Output of a DFT surrogate for real and hypothetical materials (not calculations):

ZnAuF7 (Imma), (103) surface, from the bulk band edges
functional: ML-HSE
ionization potential: 10.73 eV

antimony telluride (Sb2Te3) (R-3c), (0001) surface, from the bulk band edges
functional: ML-r2SCAN+rVV10
ionization potential: 4.52 eV

Mg3FeCr8O16 (P1), (10-2) surface, from the bulk band edges
functional: ML-r2SCAN+U
ionization potential: 4.50 eV

magnesium pyrophosphate (Mg2P2O7) (C2/m), (40-3) surface, from the bulk band edges
functional: ML-r²SCAN
ionization potential: 8.41 eV

Cu4SiP10 (P-1), (001) surface, from the bulk band edges
functional: ML-r²SCAN
ionization potential: 5.14 eV

MgS3 (Aea2), (100) surface, from the bulk band edges
functional: ML-r2SCAN+rVV10
ionization potential: 5.24 eV

Au2SeS2 (Cm), (010) surface, from the bulk band edges
functional: ML-HSE
ionization potential: 6.06 eV

copper(I) vanadate (Cu3VO4) (P2/m), (131) surface, from the bulk band edges
functional: ML-r2SCAN+U
ionization potential: 5.13 eV

NaLi4BeH7 (P42/mnm), (100) surface, from the bulk band edges
functional: ML-HSE
ionization potential: 5.82 eV

thallium tin trichloride (TlSnCl3) (P21/c), (001) surface, from the bulk band edges
functional: ML-r2SCAN+rVV10
ionization potential: 6.29 eV

Rb2HgO2 (I4/mmm), (001) surface, from the bulk band edges
functional: ML-HSE
ionization potential: 3.77 eV

ScGeTe3 (P-31m), (0001) surface, from the bulk band edges
functional: ML-r2SCAN+rVV10
ionization potential: 5.64 eV

FeIn2Dy2S6 (C2/m), (110) surface, from the bulk band edges
functional: ML-HSE
remark: 4f levels left out
ionization potential: 5.25 eV

sodium iridate (Na2IrO3) (C2/c), (111) surface, from the bulk band edges
functional: ML-r²SCAN
ionization potential: 3.32 eV

InPO2S2 (C2), (10-1) surface, from the bulk band edges
functional: ML-r2SCAN+rVV10
ionization potential: 7.20 eV

CaMgRh2O5 (P21/m), (10-1) surface, from the bulk band edges
functional: ML-HSE
ionization potential: 4.68 eV

CuMgF6 (R-3), (0001) surface, from the bulk band edges
functional: ML-HSE
ionization potential: 11.01 eV

Sr2Ca(PO4)2 (C2/m), (110) surface, from the bulk band edges
functional: ML-HSE
ionization potential: 6.39 eV

BaZrV2O8 (P-3m1), (0001) surface, from the bulk band edges
functional: ML-r²SCAN
ionization potential: 5.84 eV

C13H13BrO4S (P-1), (100) surface, from the bulk band edges
functional: ML-r²SCAN
ionization potential: 5.74 eV

PbZrO3 (R-3), (2-1-13) surface, from the bulk band edges
functional: ML-r²SCAN
ionization potential: 5.57 eV

Na3GdAs2S8 (C2/c), (10-1) surface, from the bulk band edges
functional: ML-r2SCAN+rVV10
ionization potential: 5.66 eV

BaSr2O3 (Pmmn), (110) surface, from the bulk band edges
functional: ML-HSE
ionization potential: 4.02 eV

La6MoO12 (R-3), (21-31) surface, from the bulk band edges
functional: ML-HSE
ionization potential: 6.34 eV